Machine-learning estimates

compound	symmetry	case	theory	remark	result
amorphous SiO2/HfO2 gate stack with 75% Sc–25% Ge oxide dipole layer	-	-	ML-r²SCAN	a learned potential made the glass; this method failed a lab check; the HfO2 is largely crystalline	threshold voltage shift ΔVth -0.119 V
trigonal AgC2Hf3	P-3m1	-	ML-r²SCAN+rVV10	-	bulk modulus K 166 GPa
amorphous Fe0.73Co0.06B0.21	-	-	ML-r²SCAN	a learned potential made the glass	mass density ρm 7.41 g/cc
La5MgSi2	I4/mcm	(112) surface	an ML model of the study of adsorption in HSE06 (starting from r²SCAN's structures)	-	Ead of H using HSE06 -1.01 eV
BaMg2P2(0001) (P-3m1)/TlCl(110) (Pm-3m) junction	-	-	ML-r²SCAN+rVV10 with HSE06 band edges	-	VBO (film relative to the substrate) 1.41 eV
monoclinic AlBiO3	C2/c	-	ML-HSE	-	ε∞ 4.78
monoclinic Co9FePd5Pt41	C2/m	-	ML-r²SCAN	-	plasma energy 4.27 eV
ScZn2Pd5	I4/mmm	Pd migration by the vacancy mechanism, path: the easiest	ML-r²SCAN on a learned potential's paths	-	migration energy barrier 0.96 eV
scheelite-type yttrium chromate(V)	-	-	ML-r²SCAN+U	without LO-TO splitting	top zone-centre optical mode 842 cm⁻¹
monoclinic Hf2PbS11Sr2Zr2	P21	-	ML-r²SCAN+rVV10	-	electron band mass 0.95 mₑ
tetragonal CoCrSi2Tm	P-4m2	-	ML-GGA-PBEsol	-	shear modulus 80 GPa
amorphous Si–H (82 at.% Si and 18 at.% H, ρ = 1.936 g/cm³)	-	-	ML-r²SCAN+rVV10	a learned potential made the glass	formation energy 0.26 eV per atom
La7Ag7Sn3W3	C2	-	ML-r²SCAN	-	E_form -0.28 eV per atom
cubic Au3Co2Cu2PdZn4	Fm-3m	-	ML-r²SCAN	-	shear modulus 37.3 GPa
AlZn/a-HfSiO4 stack, with 7 O/nm² at the interface	-	-	ML-r²SCAN	a learned potential made the glass	work of separation W_sep without relaxation 2.54 J m-2
Y11Ir4In9	Cmmm	-	ML-r²SCAN	-	predicted bandgap 0.00 eV
amorphous Co0.68P0.32	-	-	ML-r²SCAN	a learned potential made the glass	mass density ρm 7.60 g/cc
cubic gallium monoarsenide	F-43m	Sc_Ga, in the growth that favours it most	ML-r²SCAN with HSE06 band edges	further charges may be stable	ΔHf (EF = E_VBM + Eg/2) 1.66 eV
two-layer GeH slab	-	-	ML-r²SCAN+rVV10	this method failed a lab check	energy per unit area required to separate the layers 0.219 J m-2
orthorhombic Cd3Hg5Mg10S20Zn2	Pmn21	-	ML-r²SCAN	-	static dielectric constant κ 9.3
hexagonal Ba3Br5Cu	P-6m2	-	ML-r²SCAN+rVV10	-	predicted bandgap 1.88 eV
1L-SnS in contact with Al(110)	-	-	ML-r²SCAN+rVV10	-	ideal work of separation (unrelaxed) 0.94 J m-2
tetragonal CoIrMn2	I-4m2	diffusion of interstitial Co, path: the easiest	ML-r²SCAN on a learned potential's paths	-	migration energy barrier 0.61 eV
orthorhombic Ag2Ge2InPd2RuSr	Cmmm	-	ML-r²SCAN	-	shear modulus 38.1 GPa